Formula & Space group & Theory & Formation energy [eV per atom] \\
\hline
NS$_4$Sc$_5$ & Immm & ML-r2SCAN meta-GGA & -2.08 \\